Output of a DFT surrogate for materials that may not exist.

Q: What does ML-r²SCAN give for amorphous Si61Sr39 oxide (remark: a learned potential made the glass)?
A: The estimated E_gap (incl. tail states) is 4.30 eV.

Task: estimate the ML-r²SCAN result for Cs2BiCr2HfSe8 in C2/m.
Answer: shear modulus G 12.7 GPa